The (001) surface of Ca3Zr2O7 (Cmcm) was studied in ML-r²SCAN+rVV10, where its ionization potential equals 5.9 eV.

InAlAs (In fraction 0.5)/GaSb on a (001) GaSb substrate was studied in ML-HSE06+SOC (remark: this method failed a lab check), where its VBM of In0.5Al0.5As relative to GaSb equals -0.7 eV.

The V–Nb exchange defect in VNb3 (P4/mmm, no. 123) (charge: 0) was studied in ML-r2SCAN, where its close anti-site pair energy equals -0.1 eV.

Within ML-r²SCAN+rVV10, single-layer PtTe2 contacted by HfSiS is found to have an unrelaxed W_sep of 0.3 J/m^2.